crystal & theory & remark & φ$_{Bn}$ [eV] \\
\hline
PdTe$_2$/AlGaN$_2$(0001) & ML-r2SCAN with HSE06 band edges & this method failed a lab check & 1.14 \\
Mg/O-terminated diamond(001) & ML-r2SCAN with HSE06 band edges & this method failed a lab check & 4.08 \\